# Neural-network predictions for materials that may not exist

| Formula | Space group | Method | Result |
|---|---|---|---|
| La18Mn9Zn2Ag2 | P-31m | ML-r²SCAN | interband ε2 (5 eV) 4.9 |
| Sr3Pd8In | R3m, #160 | ML-r²SCAN | interband ε2 (0.75 eV) 45 |